Learned estimates of DFT results (not calculations)

Sc2CuGe2(1 0 0) surface (C2/m, #12) was studied in ML-r2SCAN, where its surface energy per unit area equals 1.33 J/m2. BaLaGaO4(0 0 1) surface (I4mm, #107) was studied in ML-r2SCAN, where its surface energy per unit area equals 0.69 J/m2.